Surrogate-model predictions

With estimated r²SCAN+rVV10, we obtain for Pm-3m FeCo(110)/F-43m LiZnN(110) (remark: this method failed a lab check: work of separation) a work of separation W_sep of 2.5 J/m².